Compound, Symmetry, Case, Method, Remark, Result
orthorhombic AgMgSb (silver magnesium antimonide), "Aem2, #39", -, ML-r²SCAN, -, plasma frequency 1.3 eV
monoclinic Zr4Bi4MoO17 (zirconium bismuth molybdenum oxide), "Pm, #6", -, ML-r²SCAN+rVV10, -, mean electron effective mass 2.1 m_e
Ga2SbSe4, P4/nnc, -, ML-r²SCAN+rVV10, -, hole mass 1.6 m_e
MgO(100)/Ru(0001) stack, -, -, ML-r²SCAN+rVV10, this method failed a lab check, work of separation 1.1 J/m²
orthorhombic lithium orthothioborate, "Pnma, #62", -, ML-r²SCAN, -, mean electron effective mass 1.5 m_e
crystalline W3ZrN4/HfO2 interface, -, -, ML-r²SCAN, a learned potential made the glass; this method failed a lab check, effective work function 4.4 eV
Rh(111)/ML α-In2Se3 (tetrahedral In down) contact, -, -, ML-r²SCAN+rVV10, -, unrelaxed work of separation 1.2 J/m²
Zr3Ba/ZrO2 interface, -, -, ML-r²SCAN, a learned potential made the glass; this method failed a lab check, effective work function 3.6 eV
Ge0.875Sn0.125/Al0.375Ga0.625Sb on Si0.59375Ge0.40625(001), -, -, ML-HSE06 + spin-orbit coupling, this method failed a lab check, electron barrier from the first layer into the second 0.0 eV
K4BaY6S12, C2/m, -, ML-r²SCAN+rVV10, -, predicted band gap 2.5 eV
tetragonal sodium pertechnetate, "I4_1/a, #88", "vacant oxygen site, at the allowed chemical potentials that minimize its formation energy", ML-r²SCAN with HSE06 band edges, further charges may be stable, formation energy with Fermi level in mid gap 1.0 eV
orthorhombic GaNi2Si6 (gallium nickel silicide), "Immm, #71", -, ML-r²SCAN, -, bulk modulus 141 GPa
hexagonal LiSb2Te2ThY2, "P6_3/mmc, #194", -, ML-r²SCAN+rVV10, -, bulk modulus 58 GPa
triclinic ZrMo6O20 (zirconium molybdenum oxide), "P-1, #2", -, ML-DD-r²SCANH with spin-orbit coupling, -, predicted band gap 3.8 eV
rhombohedral AsF6Ga, "R-3, #148", -, ML-HSE06, -, predicted band gap 5.3 eV
Ba3TeF3, R-3, -, ML-r²SCAN, -, bulk modulus 38 GPa
crystalline WYN2/ZrO2 interface, -, -, ML-r²SCAN, a learned potential made the glass; this method failed a lab check, effective work function 3.6 eV
Ba6GeO8, Cmc21, -, ML-HSE06, -, predicted band gap 3.7 eV
rhombohedral MnO12S3Ti, "R3c, #161", -, "ML-HSE06, on the structure from r²SCAN+U", -, electronic permittivity 3.0
F-43m AlAs(110) on R3m InGaZnO4(11-20), -, -, ML-r²SCAN+rVV10 with HSE06 band edges, -, valence offset (film less substrate) 2.3 eV
Mg2SiS4, I-42m, -, ML-r²SCAN, -, electronic permittivity 3.9
rhombohedral Co7N6, "R-3m, #166", "neutral vacant nitrogen site, N-rich", ML-r²SCAN, -, formation energy 0.1 eV
Ni(100)/ML MoSe2 contact, -, -, ML-r²SCAN+rVV10 with HSE06 band edges, this method failed a lab check, electron barrier 0.8 eV
"In0.625Ga0.375As0.8125P0.1875/In0.625Al0.25Ga0.125As heterostructure, pseudomorphic on InP(001)", -, -, ML-HSE06 + spin-orbit coupling, this method failed a lab check, electron barrier from the first layer into the second 0.2 eV